Surrogate-model predictions for possibly hypothetical materials.

monoclinic La12Zr4C6N17 (space group C2/m)
functional: ML-GGA-PBEsol
predicted band gap: 0.00 eV

rhombohedral MnSiF6 (space group R-3)
functional: ML-r2SCAN+U and HSE06
electronic permittivity: 2.00

cubic Gd3Ni6In2(2 1 1) surface (space group Im-3m)
functional: ML-r²SCAN
surface energy: 1.38 J/m2

Zr3Tl/a-ZrO2
functional: ML-r²SCAN
remark: a learned potential made the glass; this method failed a lab check
effective work function: 3.71 eV

amorphous Ta0.41Si0.3Ge0.2Al0.09O2.16
functional: ML-r2SCAN with HSE06's shift
remark: a learned potential made the glass; this method failed a lab check
predicted Tauc gap: 5.12 eV

ZrSi contact to GaN(000-1)
functional: ML-r²SCAN
interface energy: 0.62 J/m²

trigonal CsYCrMoO8(0001) surface (space group P-3m1)
functional: ML-RPBE
adsorption energy of OOH by RPBE: 4.80 eV

rhombohedral CsBa7Bi3Se3 (space group R3)
functional: ML-r2SCAN+rVV10
predicted band gap: 1.25 eV

orthorhombic TlAuO(1 0 0) surface (space group Cmcm)
functional: ML-r²SCAN
ionization energy: 4.63 eV

hexagonal CrB2 (space group P6/mmm), neutral vacant chromium site (Va_{Cr}), Cr-rich conditions
functional: ML-r²SCAN
defect formation energy: 1.42 eV

trigonal Ho7Mn11Ni7O33 (space group P-3), single Ho ↔ Ni site swap, charge: 0
functional: ML-r2SCAN+U
energy to exchange two nearby atoms: 1.58 eV

orthorhombic ZnNiAu2 (space group Cmcm), single Au ↔ Ni site swap, charge: 0
functional: ML-r²SCAN
energy to exchange two nearby atoms: 0.10 eV